Estimates, from a fitted model

Table. ML-estimated in-plane lattice constant [Å].
Ce2RhSn8 (P4/mmm): 4.92
Fe<sub>0.03</sub>Cr<sub>1.97</sub>O<sub>3</sub> (R-3c): 5.07
EuInCuP<sub>0.4</sub>Sb<sub>1.6</sub> (I4/mmm): 4.55
CoTa<sub>1.85</sub>Nb<sub>0.15</sub>O<sub>6</sub> (P4<sub>2</sub>/mnm): 4.72
CrV<sub>2</sub>O<sub>4</sub> (I4<sub>1</sub>/amd): 7.0
Ba<sub>2</sub>V<sub>2</sub>Fe<sub>2</sub>Sb<sub>4</sub>O (I4/mmm): 4.37
CrNiSnRu (Fm-3m): 6.18
NaLu<sub>3</sub>F<sub>10</sub> (Fm-3m): 7.7
CsCa0.98Yb0.02Br3 (Pm-3m): 6.00
LuLiIn (P63mc): 6.05
Al<sub>1.2</sub>Ga<sub>0.8</sub>O<sub>3</sub> (R-3c): 4.87
ScZn<sub>3</sub>O<sub>4</sub> (Pm-3n): 3.56
ZnFe<sub>2</sub>Au (P4/mmm): 4.80
Nd<sub>3</sub>InCoSe<sub>7</sub> (P6<sub>3</sub>): 10.1
KN<sub>5</sub>H<sub>5</sub> (P6<sub>4</sub>22): 7.8
ErTeF (P6<sub>3</sub>/mmc): 4.14
LaCd<sub>6</sub> (P4/nbm): 7.4
Cr0.41Au0.59Ge2 (I4/mcm): 6.16
La<sub>0.98</sub>Bi<sub>0.02</sub>Co<sub>1.91</sub>As<sub>2</sub> (I4/mmm): 4.02
EuSiAu (P2<sub>1</sub>3): 5.18
Zr<sub>2</sub>IrPb (P6<sub>3</sub>/mmc): 5.39
Ni2Ag3 (Fm-3m): 3.53
Bi2CN2O2 (P-3m1): 4.66
Er<sub>4</sub>NiBi<sub>12</sub> (Im-3m): 9.0